| crystal | method | remark | result |
|---|---|---|---|
| FeGe in contact with In2AsP(110) | ML-r²SCAN | - | energy per unit interface area 1.41 J/m² |
| AuAl2 in contact with 6H-SiC(0001) | ML-r2SCAN with HSE06 band edges | this method failed a lab check | electron barrier height 1.31 eV |